{"compound": "CdNb2O6", "space_group": "Pbcn", "system": "(010) surface, from the bulk band edges", "method": "ML-r²SCAN", "ionization energy [eV]": 7.9}
{"compound": "nickel molybdenum oxide NiMoO4", "space_group": "C2/m, monoclinic", "system": "(110)-oriented surface, from the bulk band edges", "method": "ML-HSE06", "ionization energy [eV]": 8.2}